Estimated by a model fitted to DFT

Formula; Case; Functional; Remark; Result
bixbyite Sc2O3; 0 state of the S_O-V_O pair; estimated r2SCAN; -; hopping barrier for long-range diffusion 3.13 eV
quartz-type GeO2; Si on the O site beside Mg substituting for Ge; surrogate HSE06; -; binding energy (positive if they attract) (Mg_Ge(0) + Si_O(0) → Mg_Ge–Si_O(0)) 4.83 eV
β-Si3N4; nearest-neighbour pair of one Sn atom in place of a host Si atom and Zr occupying one Si site; ML-HSE06; -; complex binding energy for total charge 0 -0.09 eV
cubic ZnTe; Zn monovacancy in the first coordination shell of the Co_i defect; estimated HSE06; shallow levels aren't counted; 0/-1 charge-state transition energy above the VBM 0.15 eV